Cs1 Li2 O4 P1 (P2₁)
functional: ML-r²SCAN
total (electronic + ionic) dielectric constant: 7.0